Surrogate-model predictions

When R-3m BaGeF6(01-12) on R3m GeTe(11-20) is calculated with ML-r2SCAN+rVV10, the work of separation is 0.26 J/m².